ML-RPBE predicts that the (1 0 0) surface of BeLiAs in #216 has a CH3 adsorption energy using the revised PBE functional of Hammer, Hansen and Nørskov of 1.19 eV.
ML-RPBE predicts that the (1 0 0) surface of Fe3Si in #221 has a RPBE adsorption energy of C of 1.80 eV.
ML-DFT-r2SCAN gives the (114) surface of Y2As4P3 in I-4m2 an energy of hydrogen adsorption with the regularized-restored SCAN (r²SCAN) functional of -0.42 eV.
ML-RPBE predicts that the (1 1 1) surface of InNi3Te8PdAu3 in #38 has a RPBE adsorption energy of H of -0.01 eV.